Learned estimates of DFT results for known or invented materials (not simulated directly).

CaMg7O8 (P3m1, No. 156) | ML-r2SCAN | Frohlich constant for electrons: 1.6
BaCoSi (Pnma) | ML-r2SCAN | C33: 53 GPa
Mg3P2 (I41/a) | ML-r2SCAN | E_coh per atom: 3.2 eV/atom
YVCo4 (F-43m, No. 216) | ML-r2SCAN | degree of spin polarization of the current: 22 %
Rb3Na3Ti2PtSe9 (C2/c, No. 15) | ML-r²SCAN+rVV10 | predicted smallest direct gap: 1.2 eV
TbRh2Ge2 (P4/nmm, No. 129) | ML-r2SCAN | interband contribution to ε_2 at 2 eV: 14
Sr2HOBr (P3m1, No. 156) | ML-r²SCAN+rVV10 | phonon cut-off frequency ν_max: 1028 cm-1
KLi2LaAs2 (P-3m1, No. 164) | ML-r²SCAN shifted to the HSE06 gap | refractive index along the c axis at 589 nm: 3.5